Estimates, from a fitted model

For each compound: ML-estimated atomic volume [Å³]; ML-estimated Debye temperature Θ_D [K]; ML-estimated thermal conductivity [W/(cm K)]; ML-estimated bulk modulus B [GPa]
InTa2PO8, 13.43 352 0.0265 101
MnBr2O6 [Pa-3], 15.03 253 0.0248 23.4
Sr1.4Ba0.6TlCuO5.24, 14.13 337 0.0165 109
NaCaAs [P-62m], 24.8 332 0.0250 41.4
K0.97Rb0.03VH2P2O6, 12.74 409 0.0272 44.9
CrNi4H5C6BrN2, 11.61 343 0.052 41.0
Ti2Rb6O7, 21.1 232 0.0114 36.2
Rb4Sb2C6S4Br5, 28.3 137 0.0088 11.0
SnCuY3S7, 21.1 297 0.0110 66
NdRb3F6 [Fm-3m], 21.6 221 0.0127 31.0
Ni4TeH8O [P2_1], 8.61 337 0.107 55
Cd2RbP3O10, 13.95 369 0.0181 58
K7Ag36Te22, 26.0 138 0.00208 36.6
Nd7SbSe8O4, 22.6 245 0.0113 76
VSnCsS4, 27.8 184 0.0094 19.3
MgHClO, 12.86 432 0.0441 40.7
OsCaB4 [Cmmm], 10.31 645 0.162 210
Sc2Ba2GeO7 [P2_1], 14.55 434 0.0198 113
Ba2NbRhO6, 13.34 451 0.0346 165
TaY4N4, 15.10 475 0.135 160
NbYAsO, 16.61 335 0.0487 130
Cu2YRbS4, 21.7 267 0.0133 46.9
La2ICN3, 20.7 243 0.0302 60
Si5W6, 14.03 467 0.139 266